Estimates for ideal, clean interfaces

Ni3Sn4(20-1)/TiAl3(101) by ML-predicted r²SCAN+rVV10 => work of separation 3 J m⁻²
RhSi(111)/LiGa(111) by ML-predicted r²SCAN+rVV10 => work of separation 2.4 J m⁻²
film of TiAl(101) on SnO2(101) by ML-predicted r²SCAN+rVV10 (remark: this method failed a lab check: a work of adhesion's change between two substrates) => work of separation 4.6 J m⁻²
PdCu3(110)/BaWO4(101) by ML-predicted r²SCAN+rVV10 (remark: this method failed a lab check: work of separation) => work of separation 0.8 J m⁻²
Cr(111)/AuSn(0001) by ML-predicted r²SCAN+rVV10 => work of separation 3.9 J m⁻²
NbB(010)/NbAs(101) by ML-predicted r²SCAN+rVV10 => work of separation 3.9 J m⁻²
Nb3Te(110)/Ti2AlC(0001) by ML-predicted r²SCAN+rVV10 => work of separation 3.9 J m⁻²
CuSe2(101)/Pt2Si(100) by ML-predicted r²SCAN+rVV10 => work of separation 1.2 J m⁻²